ML-r2SCAN gives a film of crystalline Hf₃Ru on HfO₂ (remark: a learned potential made the glass) a rigid work of separation of 4.0 J/m^2.